Machine-learning estimates for possibly hypothetical materials (not first-principles results).

When non-crystalline (ZrO2)0.964(B2O3)0.036 is calculated with ML-r²SCAN (remark: a learned potential made the glass), the dielectric constant κ (static) is 23.1.

We ran ML-r²SCAN on non-crystalline Bi15Si16Sb46Se23 (remark: a learned potential made the glass) and found that its dielectric constant κ (static) is 28.8.

We ran ML-r²SCAN on amorphous Ge40As26Te18In16 (remark: a learned potential made the glass) and found that its dielectric constant κ (static) is 27.7.

We ran ML-r²SCAN on non-crystalline (BaO)0.541(SiO2)0.224(ZrO2)0.214(Al2O3)0.02 (remark: a learned potential made the glass) and found that its dielectric constant κ (static) is 14.1.

When non-crystalline Ge15Si14Te57S14 is calculated with ML-r²SCAN (remark: a learned potential made the glass), the dielectric constant κ (static) is 16.0.

We ran ML-r²SCAN on non-crystalline Ge7Se88S5 (remark: a learned potential made the glass) and found that its dielectric constant κ (static) is 7.8.

When non-crystalline Ca0.51Si0.49O0.625N0.577 is calculated with ML-r²SCAN (remark: a learned potential made the glass), the dielectric constant κ (static) is 11.6.

We ran ML-r²SCAN on non-crystalline ZrO0.669N0.887 (remark: a learned potential made the glass) and found that its dielectric constant κ (static) is 30.3.

We ran ML-r²SCAN on non-crystalline (SrO)0.802(B2O3)0.162(Bi2O3)0.036 (remark: a learned potential made the glass) and found that its dielectric constant κ (static) is 12.0.

When amorphous Ge55As13Ga18Te14 is calculated with ML-r²SCAN (remark: a learned potential made the glass), the dielectric constant κ (static) is 21.6.

When non-crystalline (Y2O3)0.818(GeO2)0.182 is calculated with ML-r²SCAN (remark: a learned potential made the glass), the dielectric constant κ (static) is 17.5.

We ran ML-r²SCAN on non-crystalline Hf0.62Mg0.17Zr0.15Si0.06O0.767N0.708 (remark: a learned potential made the glass) and found that its dielectric constant κ (static) is 22.5.

We ran ML-r²SCAN on amorphous Si78H22 at 2.291 g/cm³ (remark: a learned potential made the glass) and found that its dielectric constant κ (static) is 15.1.

We ran ML-r²SCAN on amorphous Y73Ta14La13 oxynitride with 80% N (remark: a learned potential made the glass) and found that its dielectric constant κ (static) is 22.6.

When non-crystalline Ge29As43Se28 is calculated with ML-r²SCAN (remark: a learned potential made the glass), the dielectric constant κ (static) is 15.7.

We ran ML-r²SCAN on amorphous Si47Al34Y19 oxynitride with 40% N (remark: a learned potential made the glass) and found that its dielectric constant κ (static) is 10.1.

When non-crystalline (TiO2)0.773(Ta2O5)0.227 is calculated with ML-r²SCAN (remark: a learned potential made the glass), the dielectric constant κ (static) is 25.6.

We ran ML-r²SCAN on non-crystalline Si0.83La0.17O0.712N0.802 (remark: a learned potential made the glass) and found that its dielectric constant κ (static) is 10.2.

We ran ML-r²SCAN on amorphous Zr73Ni20Al7 oxide (remark: a learned potential made the glass) and found that its dielectric constant κ (static) is 21.5.

We ran ML-r²SCAN on non-crystalline (Al2O3)0.512(B2O3)0.14(SiO2)0.248(HfO2)0.099 (remark: a learned potential made the glass) and found that its dielectric constant κ (static) is 7.38.

We ran ML-r²SCAN on non-crystalline (In2O3)0.379(HfO2)0.331(SiO2)0.29 (remark: a learned potential made the glass) and found that its dielectric constant κ (static) is 13.9.

We ran ML-r²SCAN on non-crystalline (ZnO)0.731(In2O3)0.174(SnO2)0.072(Ga2O3)0.024 (remark: a learned potential made the glass) and found that its dielectric constant κ (static) is 14.1.

We ran ML-r²SCAN on non-crystalline (Ta2O5)0.447(La2O3)0.307(ZrO2)0.14(TiO2)0.105 (remark: a learned potential made the glass) and found that its dielectric constant κ (static) is 21.2.

When amorphous Ga50Ti26Hf24 oxide is calculated with ML-r²SCAN (remark: a learned potential made the glass), the dielectric constant κ (static) is 16.5.